Neural-network predictions for materials that may not exist.

ML-DFT (PBEsol) run on Th2InGaSi2(10-11) surface [R3m, No. 160] finished: work function Φ = 3.79 eV
ML-r2SCAN+U and HSE06 run on Ni2VO4 [Pmmm, No. 47] finished: static k value = 13.1
ML-DFT (r2SCAN) run on Ba10BeV14O47 [Ccc2] finished: average linear thermal expansion coefficient at 300 K = 8.9 ppm/K
ML-hybrid DFT (HSE06) run on Ba3TiS5 [I4/mcm, No. 140], Al-on-Ti substitution (Al_Ti) (remark: further charges may be stable) finished: transition level ε(0/-) measured from the VBM = 0.13 eV
ML-r2SCAN+rVV10 run on CuPH6SeSI [P21/c] finished: electron effective mass = 1.03 m₀
ML-DFT (r2SCAN) run on Ti3Cu5Si5Te5Mo2 [R3m, No. 160] finished: predicted band gap = 0.00 eV
ML-r2SCAN+rVV10 run on Lu2Pt2BiSb [I-42d] finished: shear modulus = 52 GPa
ML-r2SCAN+rVV10 run on CdTe(110)/PtGe2(110) junction (remark: this method failed a lab check) finished: work of separation W_sep = 0.76 J/m2
ML-r2SCAN+U and HSE06 run on In2Mn2O7 [Fd-3m, No. 227] finished: electronic part of the relative permittivity (εel) = 6.30
ML-DFT (r2SCAN) run on Ba2PtNi3In4 [P-4m2] finished: E_f = -0.37 eV/atom
ML-DFT (r2SCAN) run on Sn0.69In0.12Si0.1W0.09O2.03 glass (remark: a learned potential made the glass) finished: static dielectric constant = 13.7
ML-DFT (r2SCAN) run on AgS2(103) surface [P-1, No. 2] finished: surface energy γ = 0.25 J/m2